# ML estimates for materials that may not exist

ML-r2SCAN meta-GGA gives InMo2O7F (P2/c, #13) (at 300 K) a lattice contribution to the thermal conductivity of 4.3 W m-1 K-1.